Output of a DFT surrogate for possibly hypothetical materials.

Na2La12CdOsS9N10 [P2/c]; ML-HSE06; predicted bandgap energy: 1.4 eV